# Estimates from a network trained on simulations for real and hypothetical materials (not first-principles results)

With ML-r2SCAN, we obtain for tetragonal RbVOF₄ (P4₁) a shear modulus of 10.2 GPa.
With ML-r²SCAN with HSE06 band edges, we obtain for WN on Si(001) (remark: this method failed a lab check) an electron barrier of 0.39 eV.
Calculations on orthorhombic calcium chromium antimonide (CaCrSb) (Pnma) with ML-r²SCAN+rVV10 yield a formation energy of -0.68 eV/atom.
Calculations on the AgNbO₃/AgSbO₃ interface, pseudomorphic on PbSn₀.₇₅Ti₀.₂₅O₃(001) with an ML model of a dielectric-dependent hybrid+SOC (remark: this method failed a lab check) yield an electron barrier from the first layer into the second of -1.41 eV.
Calculations on the amorphous SiO₂/HfO₂ interface modified by an oxide layer of 75 at.% Ga and 25 at.% Pr on a cation basis with ML-r2SCAN (remark: a learned potential made the glass; this method failed a lab check; the HfO2 is largely crystalline) yield a threshold shift of -0.135 V.
Calculations on trigonal LaZrSbO₆ (P312) with ML-r2SCAN yield an electronic permittivity of 3.89.
With ML-r²SCAN+rVV10 with HSE06 band edges, we obtain for the Ce(111)/Pb-terminated tetragonal perovskite-type PbTiO₃(100) interface an electron barrier of 0.60 eV.
With an ML model of a dielectric-dependent hybrid+SOC, we obtain for the KTaO₃/K₀.₅Ag₀.₅Ta₀.₅Sb₀.₅O₃ interface, pseudomorphic on CaZr₀.₇₅Ti₀.₂₅O₃(001) (remark: this method failed a lab check) an electron barrier from the first layer into the second of 0.93 eV.
With ML-r2SCAN, we obtain for a (1̄13)-oriented triclinic Mg₂TiNbO₅P surface (P1̄) an ionization potential of 4.69 eV.
With ML-r²SCAN+rVV10 with HSE06 band edges, we obtain for Pb incorporated on the Bi sublattice in trigonal calcium bismuth selenide (Ca₂Bi₂Se₅) (P3̄m1) (at the defect's most favorable μ limit) (remark: further charges may be stable) a formation energy with Fermi level in mid gap of -0.06 eV.
Calculations on RhW on amorphous SiO2 with ML-r2SCAN (remark: a learned potential made the glass; this method failed a lab check) yield an effective work function of 4.36 eV.
With ML-r2SCAN, we obtain for As/Fe site exchange in rhombohedral niobium iron nickel arsenide (NbFeNiAs) (R3m) (charge: 0) an energy to exchange two nearby atoms of 2.15 eV.